Surrogate-model predictions

rutile GeO2 in P42/mnm, Ni on Ge's site next to a vacancy of Ge by ML-HSE06 (remark: shallow levels aren't counted) -> (+/0) defect level below the bottom of the conduction band 3.47 eV
monoclinic HfO2 in P21/c, interstitial Fe next to interstitial K by estimated HSE06 (remark: shallow levels aren't counted) -> (+/−) defect level below the bottom of the conduction band 0.54 eV